# Machine-learning estimates for possibly hypothetical materials

ML-DFT (LDA) predicts that the (201) surface of La2TbGe2As4 (space group C2/m) has a surface energy of 0.8 J/m2.

ML-r2SCAN with hybrid band edges gives amorphous Ta0.6Ba0.4O1.9/4H-SiC (remark: a learned potential made the glass; this method failed a lab check) an electron barrier of 0.4 eV.

ML-DFT-r2SCAN gives SiO2/HfO2 (amorphous, oxide dipole layer with Ti/Tm = 75/25) (remark: a learned potential made the glass; this method failed a lab check; the HfO2 is largely crystalline) a threshold shift of -0.07 V.

ML-r2SCAN+rVV10 predicts that a (100)-oriented AlCdGaS4 surface (space group I-4) has an ionization energy of 6.7 eV.

ML-r2SCAN with HSE06 band edges gives a Ni4B3/Si(001) Schottky contact, with segregated Se (remark: this method failed a lab check) an electron barrier of 0.3 eV.

ML-r2SCAN+rVV10 with HSE06 band edges predicts that the cubic Co(110)/monoclinic La2Si2O7(001) contact (remark: this method failed a lab check) has an electron barrier of 3.0 eV.

ML-r2SCAN+rVV10 gives Pt(001) on Nb-ended Nb2AlC(0001) (211 MAX structure) (remark: this method failed a lab check) a work of separation of 6.3 J/m².

ML-r2SCAN+U on a learned potential's paths gives magnesium diffusion via vacancies in Mg2O4V (space group I41/amd) (ion charge: 2, path: the easiest) a migration barrier of 0.7 eV.